Estimated by a model fitted to DFT

In on P's site next to interstitial F in zinc-blende InP was studied in ML-estimated HSE06, where its binding energy associated with In_P(+1) + F_i(0) → In_P–F_i(+1) equals 1.17 eV.
An As atom occupying an O site next to a Mg vacancy in rock-salt MgO was studied in surrogate HSE06, where its charge-neutral pair binding energy equals 5.42 eV.
F on O's site next to Zr on Ce's site in fluorite CeO2 was studied in ML-predicted HSE06, where its neutral complex dissociation energy equals 0.21 eV.
Ca on Zr's site next to interstitial Li in m-ZrO2 was studied in ML-estimated HSE06, where its binding energy (positive if they attract) (Fermi level at the host's own trapped hole's level) equals 0.32 eV.
Within surrogate HSE06, Sn substituting for In immediately neighbouring B on the Zn sublattice in InGaZnO4 [P2/m] (an ordered alloy) is found to have a neutral complex dissociation energy of -0.28 eV.
The nearest-neighbour pair of Al occupying one Sc site and an extra Cl atom between lattice sites in bixbyite Sc2O3 was studied in ML-estimated HSE06, where its pair binding energy at total charge 0 equals 0.7 eV.
Within surrogate HSE06, Au on C's site next to S on C's site in diamond is found to have a Fermi-level-dependent binding energy at mid-gap of 4.7 eV.
Within ML-predicted HSE06, In occupying one Al site adjacent to Nb occupying one Al site in wurtzite AlN [P63mc] is found to have a binding energy at E_F = the conduction band's bottom of 0.28 eV.